orthorhombic Y2CoNiSn4 in No. 38; ML-r2SCAN; cohesive energy with spin-orbit coupling 4.17 eV/atom
trigonal AgAs3O8 in No. 147; ML-r2SCAN shifted to the HSE06 gap; refractive index at 589 nm (across c) 1.88
tetragonal Mn2Pd3Au3 in No. 119; ML-r2SCAN; states at Fermi level with spin-orbit coupling 0.254 per eV per atom
hexagonal TiVAl in No. 194; ML-r2SCAN; magnetisation 0.013 T